formula & symmetry & method & remark & result \\
\hline
cadmium titanium nitride CdTi$_{6}$N$_{4}$ & Cmcm & ML-r2SCAN+rVV10 & - & predicted band gap 0.00 eV \\
amorphous Si37Ga8Se21Te34 & - & ML-r2SCAN+D3 & a learned potential made the glass & energy of formation per atom -0.15 eV atom⁻¹ \\
Ge11H9Cl2VO6 & P-1 & ML-r2SCAN+rVV10 & - & electron effective mass m* 13.1 m0 \\
titanium beryllium cobalt boride TiBeCo$_{3}$B & P2$_{1}$/m & ML-r²SCAN & - & predicted band gap 0.00 eV \\
K$_{2}$RbAsO$_{4}$ & Imm2, no. 44 & ML-r²SCAN & - & formation energy per atom -1.85 eV atom⁻¹ \\
amorphous germanium tantalum yttrium oxynitride (Ge$_{0.39}$Ta$_{0.36}$Y$_{0.25}$O$_{1.274}$N$_{0.52}$) & - & ML-r²SCAN & a learned potential made the glass & energy of formation per atom -2.27 eV atom⁻¹ \\
Mg2La on H-terminated diamond(111) & - & ML-r²SCAN & - & interfacial energy -0.18 J m⁻² \\
monolayer α-In2Se3 (octahedral In down) on Sb(01-12) & - & ML-r2SCAN+rVV10 & - & work of separation without relaxation 0.36 J m⁻² \\